Estimates, from a fitted model

# ML-estimated elastic constant C11 [GPa]; ML-estimated melting point [K]
Bi0.01La1.99O3 = 201 2443
V2N3 = 401 1807
Ca3Mn3PbF22 = 55 855
As<sub>0.99</sub>P<sub>0.01</sub> (P6<sub>3</sub>/mmc, No. 194) = 117 839
Im-3m VCdS = 128 1502